Calculated results with some random noise added

Within approximate r2SCAN, the +5 state of As_int in Ga2O3 (β-phase) (remark: r2SCAN's barrier changed by +0.31 eV from the smaller supercell to the larger, so it may not be converged in the cell's size; In r2SCAN a form with the displaced host atom further from the guest, or the host further rearranged, lies up to 0.4 eV below the lowest compact form) is found to have a hopping barrier for long-range diffusion (along [0 0 1]) of 1.85 eV.